Values estimated by a neural network:

With ML-r2SCAN+U, we obtain for a neutral vacant O site (Va_O) in orthorhombic Nd4Zr5Fe8O21 (neodymium zirconium iron oxide) (Pbam, no. 55) (at the O-rich extreme) an E_form of 5.27 eV. Calculations on a neutral vacant Te site (Va_Te) in cubic Ca3HgTe4 (calcium mercury telluride) (P-43m, no. 215) (at the Te-rich extreme) with ML-r2SCAN+rVV10 yield an E_form of 2.33 eV. Calculations on a neutral vacant O site (Va_O) in monoclinic dilead trioxide (C2/c, no. 15) (at the O-rich extreme) with ML-r2SCAN+U yield an E_form of 1.30 eV. With ML-r2SCAN+U, we obtain for a neutral vacant Sr site (Va_Sr) in tetragonal Sr2VO4 (strontium vanadium oxide) (I4/mmm, no. 139) (at the Sr-rich extreme) an E_form of 5.49 eV. With ML-r2SCAN+U, we obtain for a neutral vacant O site (Va_O) in trigonal Cs4Mo4(TeO4)(SO4)7 (P3, no. 143) (at the O-rich extreme) an E_form of 1.80 eV. Calculations on a neutral O vacancy in Ca2Ti3O8 (P4332) (O-rich) with ML-r²SCAN yield an E_form of 5.89 eV. Calculations on a neutral vacant Sr site (Va_Sr) in triclinic strontium hydride iodide (P-1, no. 2) (at the Sr-rich extreme) with ML-r2SCAN+rVV10 yield an E_form of 5.84 eV. Calculations on a neutral Ge vacancy in Y5Ge3 (I4/mcm) (Ge-rich) with ML-r²SCAN yield an E_form of 3.16 eV. Calculations on a neutral vacant Ge site (Va_Ge) in tetragonal ScZnGaGe (scandium zinc gallium germanide) (P4/m, no. 83) (at the Ge-rich extreme) with ML-r²SCAN yield an E_form of 0.85 eV. With ML-r²SCAN, we obtain for a neutral vacant Sr site (Va_Sr) in monoclinic intermetallic Sr3Ni4Ga2 (C2/m, no. 12) (at the Sr-rich extreme) an E_form of 2.15 eV. Calculations on a neutral vacant Al site (Va_Al) in orthorhombic Ca2NiAlO5 (calcium nickel aluminum oxide) (Imma, no. 74) (at the Al-rich extreme) with ML-r2SCAN+U yield an E_form of 10.40 eV. With ML-r2SCAN+U, we obtain for a neutral vacant Co site (Va_Co) in monoclinic Sr3CoSbO6 (C2/c, no. 15) (at the Co-rich extreme) an E_form of 1.35 eV.